Estimates, from a fitted model

Columns: ML-estimated fundamental band gap [eV]; ML-estimated melting point [kelvins]; ML-estimated room-temperature thermal conductivity [W/(m K)]; ML-estimated linear thermal expansion coefficient [ppm/K]; ML-estimated highest Raman-active frequency [cm⁻¹]
RbLa0.85Sm0.15O2, 4.82 1939 1.8 13.2 480
Ba2TeO4, 3.69 1542 1.3 15.4 690
NbAg3S4, 2.44 1146 1.1 14.5 410
Sm2Fe0.94Ga0.06CoO6, 1.51 1941 3.4 9.5 670
InSb0.08P0.92, 1.17 1204 16 4.7 320
BaSn0.95V0.05O3, 3.11 2052 6.8 9.2 690
Cs2Sn1.9Pb0.1Br3I3, 1.49 730 0.35 29.2 120
RbFe3O5, 1.95 1570 4.6 11.6 770
Al3KP2S10, 3.46 977 1.5 15.5 650
SrGa6S10, 3.35 1357 1.1 9.9 420
Cs2HBr4Pb2Cl3, 3.28 610 0.31 31.8 760
Rb2ReH9, 5.51 595 1.6 36.5 2000
In0.01Al0.99As, 2.21 1897 44 4.3 370
Al0.1Cd0.9O, 2.70 1575 4.3 9.8 570
Ho0.9La0.1N, 1.66 2740 4.2 8.8 500
CsHoCdSe3 (Cmcm, #63), 2.53 1441 0.8 19.3 210